Estimated by a model fitted to DFT

Crystal; Space group; System; Method; Remark; Result
HfZrO4; Pc; Sr on Zr's site next to interstitial Fe, an ordered alloy; ML-estimated HSE06; shallow levels aren't counted; ε(-3/-4) above the valence band maximum 5.47 eV
4H-SiC; -; P atom occupying a Si site paired with W in place of one C atom; ML-HSE06; shallow levels aren't counted; transition level for +1/0 relative to the VBM 2.93 eV
α-quartz SiO2; -; Cd on Si's site next to a vacancy of O; ML-estimated HSE06; shallow levels aren't counted; +1/0 thermodynamic level (from VBM) 1.74 eV
monoclinic Ga2O3; -; K_Ga substitution next to Mg in place of one Ga atom; surrogate HSE06; shallow levels aren't counted; +1/0 ionization level above the VBM 0.83 eV
2H-WS2; P63/mmc; nearest-neighbour pair of Mg substituting for W and substitutional Nb on the W site; surrogate HSE06; shallow levels aren't counted; transition level above valence band (-3/-4) 1.4 eV
α-Al2O3; R-3c; Cd_Al-F_i pair; ML-predicted HSE06; shallow levels aren't counted; (+2/+1) level measured from the valence band maximum 0.14 eV
h-BN; P63/mmc; Na_B-Si_N pair; ML-predicted HSE06; shallow levels aren't counted; thermodynamic charge transition level (-1/-3) from the valence band 5.05 eV